Estimated by a model fitted to DFT

ML-r2SCAN+rVV10 predicts that a L12 VIr3(110)/bcc W(111) stack has a work of separation of 6.52 J/m².
ML-r2SCAN+rVV10 gives a hexagonal Pt2B(0001)/rhombohedral Sb2Te3(0001) stack (remark: this method failed a lab check: work of separation) a work of separation of 1.18 J/m².
ML-r2SCAN+rVV10 predicts that an α2-Ti3Al(10-10)/ilmenite-type CaSnO3(01-12) stack (remark: this method failed a lab check: work of separation) has a work of separation of 2.97 J/m².
ML-r2SCAN+rVV10 predicts that a hexagonal Mg(0001)/D0a TaNi3(001) stack has a work of separation of 2.91 J/m².